ML estimates for known or invented materials.

B$_{3}$Ti$_{2}$S$_{2}$(0001) surface [#166] by ML-RPBE => adsorption energy of CO by RPBE -0.16 eV
WC-type zirconium monotelluride(0001) surface by ML-DFT (r2SCAN) => adsorption energy of F by r2SCAN -2.88 eV
BaTa2O6 [Pbam], (001) surface by ML-DFT (r2SCAN) => adsorption energy of H by r2SCAN 0.95 eV
Co$_{2}$Al(100) surface [#83] by ML-RPBE => adsorption energy of H by RPBE -0.44 eV